* Bi2Se3(0001)/TaN(11-20) [P-62m]: ML-r²SCAN+rVV10 (remark: this method failed a lab check) work of separation 0.34 J/m²
* TaMoN(001)/NaBr(110): ML-r²SCAN+rVV10 (remark: this method failed a lab check) work of separation 0.44 J/m²